Machine-learning estimates, not calculations

crystal; functional; remark; ideal work of separation [J/m^2]
Ca3BN3(110) (P4/mmm) on a NaNO3(10-14) (R-3c) substrate; estimated r2SCAN+rVV10; -; 0.71
Pd(111) (Fm-3m) on a Cu3Al(100) (Pmmn) substrate; estimated r2SCAN+rVV10; -; 4.01
Ti2O(0001) (P-3m1) on a B6P(0001) (R-3m) substrate; estimated r2SCAN+rVV10; this method failed a lab check: work of separation; 5.72
Ni2Si(100)/W(110) interface; estimated r2SCAN+rVV10; this method has passed no lab check, and failed one on pairs that react; 4.39
Ni2B(112)/Pb(001) interface; estimated r2SCAN+rVV10; this method has passed no lab check, and failed one on pairs that react; 2.18
FeRh(100) (Pm-3m) on a ZnGa2Te4(100) (I-4) substrate; estimated r2SCAN+rVV10; this method failed a lab check: work of separation; 1.48
Cmcm Ca3VN3(010) on P4/mmm Ca3BN3(110); estimated r2SCAN+rVV10; -; 1.79
Ta-terminated Ta2B(001)/Pd(111) interface; estimated r2SCAN+rVV10; this method has passed no lab check, and failed one on pairs that react; 5.44
LaPt2(100) (Fd-3m) on a PbSe(100) (Fm-3m) substrate; estimated r2SCAN+rVV10; this method failed a lab check: work of separation; 1.42
diamond-type C(001)/Ce(001) interface; estimated r2SCAN+rVV10; this method failed its lab check; 3.81
B-terminated Ta2B(001)/Pd(111) interface; estimated r2SCAN+rVV10; this method has passed no lab check, and failed one on pairs that react; 4.38
P63/mmc Ti3Al(10-10) on Pnma Co2Si(100); estimated r2SCAN+rVV10; -; 5.47
P63/mmc CuScO2(10-10) on Fd-3m Si(111); estimated r2SCAN+rVV10; -; 1.74
Ni2B(101) (I4/mcm) on a WSi2(110) (I4/mmm) substrate; estimated r2SCAN+rVV10; -; 4.19
CoB(001) (Pnma) on a WTe2(001) (Pmn2_1) substrate; estimated r2SCAN+rVV10; -; 1.18
Pm-3m Ti3AlC(100) on P-6m2 LiPd(10-10); estimated r2SCAN+rVV10; -; 3.34
Fm-3m LaH2(111) on I4/mmm La2O2Te(101); estimated r2SCAN+rVV10; this method failed a lab check: work of separation; 0.68
P63/mcm Zr5Si3(0001) on I4/mmm MoSi2(110); estimated r2SCAN+rVV10; -; 3.62
VSi2(0001)/Sr(111) interface; estimated r2SCAN+rVV10; this method has passed no lab check, and failed one on pairs that react; 1.55
Ta3N5(110) (Cmcm) on an YTaO4(001) (P2/c) substrate; estimated r2SCAN+rVV10; -; 1.48
Pt2Si3(10-10) (P6_3/mmc) on a SiSe2(110) (Ibam) substrate; estimated r2SCAN+rVV10; this method failed a lab check: work of separation; 0.3
Zr5Ge3(10-10) (P6_3/mcm) on a MgPd(110) (Pm-3m) substrate; estimated r2SCAN+rVV10; -; 3.01
Sr-terminated SrZrO3(101)/La(001) interface; estimated r2SCAN+rVV10; this method failed a lab check: a work of adhesion's change between two substrates; 1.04
ScPt(110) (Pm-3m) on a Mg2Sn(111) (Fm-3m) substrate; estimated r2SCAN+rVV10; this method failed a lab check: work of separation; 1.38